compound  symmetry  case  theory  deepest defect transition level, from the nearer of the VBM and CBM [eV]
tetragonal NaInSiO4  I-4, no. 82  Pt interstitial defect  ML-r2SCAN, against HSE06's band edges  1.96